Surrogate-model predictions

zinc-blende GaAs, Cl_As substitutional defect paired with F substituting for As at nearest-neighbour distance by estimated HSE06 (remark: shallow levels aren't counted) → (+2/0) level measured from the valence band maximum 0.75 eV